Surrogate-model predictions

We ran ML-predicted r2SCAN on I atom at an interstitial site in the +1 charge state in 3C-SiC and found that its long-range migration barrier is 1.68 eV.